Surrogate-model predictions

[ML-r²SCAN+rVV10] film of orthorhombic perovskite BaTiO3(100) on tetragonal LaOF(100): work of separation = 2.06 J/m²
[ML-r²SCAN+rVV10] film of orthorhombic TlAgTe(100) on trigonal SrMg2Sb2(0001): work of separation = 0.72 J/m²
[ML-r²SCAN+rVV10] film of α-Tl(0001) on orthorhombic BaCO3(100) (remark: this method failed a lab check: work of separation): work of separation = 0.42 J/m²
[ML-r²SCAN+rVV10] film of cubic Nb3Pt(100) on L12 VRh3(100): work of separation = 5.58 J/m²
[ML-r²SCAN+rVV10] film of tetragonal Mo2B(001) on cubic LaMg(100): work of separation = 3.26 J/m²
[ML-r²SCAN+rVV10] film of cubic Laves phase YRh2(110) on ε-Ni3N(10-11): work of separation = 3.77 J/m²
[ML-r²SCAN+rVV10] film of α-Co2Si(100) on orthorhombic GeSe(001) (remark: this method failed a lab check: work of separation): work of separation = 2.51 J/m²
[ML-r²SCAN+rVV10] TiN(001) on top of W-ended W2B(001) (CuAl2 structure) (remark: this method has passed no lab check, and failed one on pairs that react): work of separation = 3.25 J/m²
[ML-r²SCAN+rVV10] film of body-centered cubic W(111) on cubic Nb3Sn(111): work of separation = 5.87 J/m²
[ML-r²SCAN+rVV10] film of hexagonal Dy(10-10) on tetragonal NbRu(110): work of separation = 3.31 J/m²
[ML-r²SCAN+rVV10] Pm-3m ThRh3(110) on Pm-3m NiAl(110): work of separation = 4.33 J/m²
[ML-r²SCAN+rVV10] film of β-DyH2(111) on cubic PbTe(100) (remark: this method failed a lab check: work of separation): work of separation = 0.94 J/m²
[ML-r²SCAN+rVV10] P63/mcm Sc5Si3(10-10) on Pbam Bi2Al4O9(010) (remark: this method failed a lab check: work of separation): work of separation = 2.74 J/m²
[ML-r²SCAN+rVV10] Pm-3m Sr3SnO(100) on Fd-3m HfMo2(110): work of separation = 2.16 J/m²
[ML-r²SCAN+rVV10] R-3m PdCoO2(01-12) on I4/m Ga2Te5(100) (remark: this method failed a lab check: work of separation): work of separation = 0.6 J/m²
[ML-r²SCAN+rVV10] film of trigonal MgO2H2(0001) on orthorhombic GeS(100): work of separation = 0.29 J/m²